Values estimated by a neural network for real and hypothetical materials (not simulated directly)

Compound & Symmetry & Method & Hole effective mass m$_h$* [m0] \\
\hline
AlCd$_3$CuTe$_5$ & C222$_1$, No. 20 & ML-r2SCAN+rVV10 & 0.7 \\
Cd9Br16 & R-3 & ML-r2SCAN+rVV10 & 3.1 \\
Rb2LiAl2PSe7 & Fdd2 & ML-r2SCAN+rVV10 & 2.9 \\
BaPdS & P213 & ML-r2SCAN & 1.1 \\
Zn$_3$ZrY$_2$Te$_2$S$_6$ & P1, No. 1 & ML-r2SCAN & 0.7 \\
ZnF$_2$ & P2$_1$/c, No. 14 & ML-r2SCAN+rVV10 & 4 \\
In$_2$Zn$_2$SrSe$_5$S & P$\bar{1}$, No. 2 & ML-r2SCAN+rVV10 & 0.9 \\
C$_{15}$H$_{10}$Br$_2$N$_2$O$_2$ & P$\bar{1}$, No. 2 & ML-r2SCAN+rVV10 & 7 \\
CsHGa2P2O9 & P21/c & ML-r2SCAN & 13 \\
C$_6$H$_2$Li$_2$N$_2$O$_4$ & P4$_3$, No. 78 & ML-r2SCAN+rVV10 & 12 \\
Ti$_2$O$_6$Te & P1, No. 1 & ML-r2SCAN+rVV10 & 2.7 \\
ZnHg$_2$Rb$_3$F$_9$ & P$\bar{3}$m1, No. 164 & ML-r2SCAN & 1.2 \\
Rb$_4$K$_8$B$_{27}$Br$_9$Cl$_{18}$ & P$\bar{1}$, No. 2 & ML-r2SCAN & 8 \\
C$_{24}$H$_{14}$O$_4$ & P$\bar{1}$, No. 2 & ML-r2SCAN & 6 \\
MoCs$_3$S$_3$ & C2/m, No. 12 & ML-r2SCAN+rVV10 & 5 \\
HgAgSeI & R3m, No. 160 & ML-r2SCAN+rVV10 & 0.7 \\